Source of all values: a machine-learned model estimating the named method's output, not calculations or measurements. Some random noise has been added.

ML-estimated hybrid DFT (HSE06) predicts the binding energy (energy cost of separating the pair) for neutral pair from neutral constituents for Pd on Ge's site next to Sb on O's site in rutile GeO2 (P42/mnm) to be about 1.95 eV.
Turning to one Li atom in an interstitial position held at the vacancy-centred Sb4V cluster in diamond-cubic Ge (Fd-3m) (remark: all defects neutral), the ML-estimated hybrid DFT (HSE06) incremental interstitial binding energy amounts to 0.94 eV.
Checked the ML-estimated r²SCAN+rVV10 interfacial work of separation (both surfaces relaxed, impurity retained by the one that binds it more strongly) for AgMg(110)/MoB2(10-14) with O at 0.83 monolayer coverage between film and substrate (remark: this method has passed no lab check, and failed one on pairs that react) and got 2.3 J/m^2.
At the ML-estimated DFT (r2SCAN) level, the impurity-modified work of separation for a layer of Al(111) on a substrate of tetragonal zirconia-structured HfO2(101) with Al at a dose of 6.7e14 cm^-2 sandwiched between them (remark: not checked against measurements) is 1.2 J/m^2.
Modelling a single Zn interstitial at the interface between Os (hcp) and Si(100) (remark: an idealized interface) with ML-estimated DFT (r2SCAN), one finds that the segregation energy (negative when the best interface site is more stable than a site inside the semiconductor) is -1.88 eV.
Question: For an overlayer of Sb(0001) on Si-ended W5Si3(110) with 1.1e15 B atoms per square centimetre at the buried interface (remark: this method has passed no lab check, and failed one on pairs that react), what is the relaxed adhesion energy (work per area to split the interface, minimized over which surface keeps the impurity) in ML-estimated r²SCAN+rVV10? Answer: 0.5 J/m^2.
The pair binding energy (isolated defects minus complex) for neutral defects for a nearest-neighbor Mo_Ge–Zn_Ge pair in diamond-cubic germanium, according to ML-estimated hybrid DFT (HSE06), is 0.3 eV.
The ML-estimated DFT (r2SCAN) result for the interfacial segregation energy (energy at the preferred interface site, taking the semiconductor interior as zero) of the Cl_i defect at the SiGe(100) face beneath a layer of TaSn2 (remark: an idealized interface) is about -2.0 eV.
System: a single F interstitial at the plane of contact between Sr and Si(110) (remark: an idealized interface); functional: ML-estimated DFT (r2SCAN); segregation energy (final minus initial energy as the dopant leaves the semiconductor interior for the best interface site): -4.43 eV.
